Machine-learning estimates, not calculations

GaN (gallium mononitride), oxygen–tantalum defect pair (O_i–Ta_Ga) by estimated HSE06 (remark: shallow levels aren't counted) → (0/+2) charge transition level above the VBM 1.63 eV
bixbyite In2O3 (Ia-3), Te on O's site next to Ti on In's site by surrogate HSE06 (remark: shallow levels aren't counted) → (+3/+5) charge transition level above the VBM 0.59 eV